Read every value below as a machine-learned estimate of what the stated method would give, not as a calculation or measurement. Some random noise has been added.

The table lists the ML-estimated r2SCAN+rVV10 work of separation (relaxed, with the impurity staying on whichever surface gives the lower energy) for Pt(111) deposited over 9.1 Cl atoms per square nanometre on Li2SiO3(100) (lithium metasilicate structure) (remark: this method failed a lab check: a work of adhesion's change between two substrates) as 0.29 J/m².
ML-estimated r2SCAN+rVV10 puts the relaxed work of separation for Cu(001) on W5Si3-type W5Si3(101) with 0.88 ML of C where the two meet (remark: this method has passed no lab check, and failed one on pairs that react) at 2.33 J/m2.
The value we adopt for the ML-estimated HSE06 defect-pair binding energy (all species neutral, positive for attraction) of Mn at an interstitial site in the first coordination shell of a vacancy on the As sublattice in BAs (F-43m) is 4.35 eV.
ML-estimated r2SCAN | the N-on-Si substitution at the Si(001) face beneath a layer of TiRu (remark: an idealized interface) | segregation energy (final minus initial energy as the dopant leaves the semiconductor interior for the best interface site) | about -2.2 eV
For θ-Al2O3 containing an extra H atom between lattice sites and one Al atom in an interstitial position as nearest neighbours, ML-estimated HSE06 gives the neutral complex binding energy as 2.2 eV.
Property: binding energy; system: an extra C atom between lattice sites and a single Hf atom replacing Zr side by side in ZrSiO4 (I41/amd) (remark: all defects neutral); ML-estimated HSE06 value: about 0.5 eV.
Entry for Pd(111) on KTaO3(110) (cubic perovskite structure) with 1.3e15 atoms/cm² of Mn trapped beneath the film (remark: this method failed a lab check: a work of adhesion's change between two substrates): ML-estimated r2SCAN+rVV10 separation energy per unit area (after relaxation, impurity kept on the side that minimizes the energy) = 1.9 J/m².
The short answer is that the ML-estimated HSE06 pair dissociation energy (energy needed to split the neutral pair into isolated neutral defects) for a defect pair in monolayer WS2 with an extra Li atom on the monolayer next to Co at a site normally held by W is 2.3 eV.
When a vacancy whose nearest neighbours include four B in Ge with Mo at an interstitial site attached (remark: all defects neutral) is treated with ML-estimated HSE06, the binding energy of the added interstitial is 4.32 eV.
Applied to the Au(001)/IrO2(101) (rutile structure) interface after the addition of O at a coverage of 0.83 ML (remark: this method has passed no lab check, and failed one on pairs that react), ML-estimated r2SCAN+rVV10 gives the relaxed separation energy per unit area as about 1.2 J/m2.
In the case of the F interstitial at the junction of WGe2 and Si(111) (remark: an idealized interface), the minimum segregation energy (interface minus semiconductor interior, at the most favourable site) from ML-estimated r2SCAN is -1.50 eV.
For the Pt-on-Cd substitution paired with W substituting for Cd at nearest-neighbour distance in CdTe (F-43m) (remark: all defects neutral), ML-estimated HSE06 gives the pairwise binding energy as 0.84 eV.
For the pairwise binding energy of the nearest-neighbour pair of the Cu_i defect and Al at an interstitial site in silicon (remark: all defects neutral), ML-estimated HSE06 yields 0.4 eV.
Applied to a defect pair in Ge (Fd-3m) with Mn on a host lattice site next to the O interstitial, ML-estimated HSE06 gives the neutral complex binding energy as about 1.4 eV.
For the interfacial segregation energy (energy at the preferred interface site, taking the semiconductor interior as zero) of Ca on Si(001) with Be occupying one Si site at the interface (remark: an idealized interface), ML-estimated r2SCAN yields about -2.1 eV.
